# A fitted model's guesses for possibly hypothetical materials

Task: estimate the ML-r2SCAN result for a (100)-oriented surface of triclinic Co3Cu2S2O3 [P-1].
Answer: surface formation energy 0.52 J/m^2

Q: What does ML-r²SCAN+rVV10 give for triclinic C12H13NO4 [P-1]?
A: The effective mass of a hole (m*h) is 8.6 m₀.